Estimated by a model fitted to DFT

C (Fd-3m), N on C's site next to interstitial Li by surrogate HSE → pair binding energy for N<sub>C</sub><sup>0</sup> + Li<sub>i</sub><sup>+</sup> → (N<sub>C</sub>–Li<sub>i</sub>)<sup>+</sup> (positive = bound) 1.38 eV
4H-SiC (P63mc), B on C's site next to Bi on Si's site by estimated HSE → pair binding energy for B<sub>C</sub><sup>-</sup> + Bi<sub>Si</sub><sup>-</sup> → (B<sub>C</sub>–Bi<sub>Si</sub>)<sup>2-</sup> (positive = bound) -0.18 eV
bixbyite In<sub>2</sub>O<sub>3</sub>, Be dopant on an In site paired with a C dopant on an O site by ML-HSE → pair binding energy for Be<sub>In</sub><sup>-</sup> + C<sub>O</sub><sup>6+</sup> → (Be<sub>In</sub>–C<sub>O</sub>)<sup>5+</sup> (positive = bound) 4.24 eV
monoclinic ZrO2 (P21/c), N on O's site next to interstitial vanadium (V, which isn't a vacancy) by ML-HSE → pair binding energy for N<sub>O</sub><sup>-</sup> + vanadium<sub>i</sub><sup>3+</sup> → (N<sub>O</sub>–vanadium<sub>i</sub>)<sup>2+</sup> (positive = bound) 1.53 eV
anatase (TiO<sub>2</sub>), C dopant on an O site paired with a C dopant on a Ti site by ML-estimated HSE → pair binding energy for neutral defects (positive = bound) 2.51 eV
β-Ga<sub>2</sub>O<sub>3</sub> (C2/m, monoclinic), Ca dopant on a Ga site paired with an O vacancy by estimated HSE → pair binding energy for neutral defects (positive = bound) 2.38 eV
monoclinic HfO<sub>2</sub>, La dopant on a Hf site paired with interstitial F by estimated HSE → pair binding energy for La<sub>Hf</sub><sup>0</sup> + F<sub>i</sub><sup>0</sup> → (La<sub>Hf</sub>–F<sub>i</sub>)<sup>0</sup> (positive = bound) 1.79 eV
sinoite (Si<sub>2</sub>N<sub>2</sub>O), As dopant on a N site paired with an O vacancy by ML-predicted HSE → pair binding energy for p-type limit, E<sub>F</sub> = E<sub>v</sub> (positive = bound) -0.54 eV